Machine-learning estimates, not calculations

titanium diantimonide (110)/gallium phosphide (110) junction | estimated r2SCAN+rVV10 (remark: this method failed a lab check: work of separation) | work of separation: 1 J/m²
NbGa3(001)/RbTbSe2(10-14) junction | estimated r2SCAN+rVV10 (remark: this method failed a lab check: work of separation) | work of separation: 0.8 J/m²